Machine-learning estimates, not calculations

ML-estimated r2SCAN+rVV10 predicts that I4_1/amd Sn(101)/P4/mmm TiAl(101) has a work of interfacial separation of 2.16 J/m².
ML-estimated r2SCAN+rVV10 gives R-3m KHoS2(10-11)/P-3m1 La2O2Se(0001) a work of interfacial separation of 0.49 J/m².
ML-estimated r2SCAN+rVV10 predicts that I4/mcm W5Si3(101) on P-31m CaSb2O6(10-11) (remark: this method failed a lab check: work of separation) has a work of interfacial separation of 2.71 J/m².
ML-estimated r2SCAN+rVV10 predicts that P6_222 TaGe2(0001)/Cmcm TiSi2(001) has a work of interfacial separation of 2.91 J/m².
ML-estimated r2SCAN+rVV10 gives Pmmn Cu3Al(100)/Fm-3m K2Te(111) (remark: this method failed a lab check: work of separation) a work of interfacial separation of 0.43 J/m².
ML-estimated r2SCAN+rVV10 gives Pm-3m RuAl(100)/P6_3/mmc RhTe(10-10) a work of interfacial separation of 2.85 J/m².
ML-estimated r2SCAN+rVV10 predicts that Fm-3m TaN(100)/R-3m LiRhO2(0001) (remark: this method failed a lab check: work of separation) has a work of interfacial separation of 0.88 J/m².
ML-estimated r2SCAN+rVV10 gives Cu(001) on NiGe(210) (MnP structure) (remark: this method has passed no lab check, and failed one on pairs that react) a work of separation (WoS) of 2.61 J/m².
ML-estimated r2SCAN+rVV10 gives P-4m2 AlGaAs2(112) [zincblende (110)]/P-43m Cu3TaSe4(110) a work of interfacial separation of 0.84 J/m².
ML-estimated r2SCAN+rVV10 predicts that P6_3/mmc Ti3Al(0001)/P-3m1 MgAl2C2(0001) (remark: this method failed a lab check: work of separation) has a work of interfacial separation of 2.34 J/m².
ML-estimated r2SCAN+rVV10 predicts that Fm-3m Co2FeSi(111) on R-3m NaN3(11-20) (remark: this method failed a lab check: work of separation) has a work of interfacial separation of 0.6 J/m².
ML-estimated r2SCAN+rVV10 predicts that Fm-3m Al(111)/Pnnm OsP2(001) (remark: this method failed a lab check: work of separation) has a work of interfacial separation of 2.9 J/m².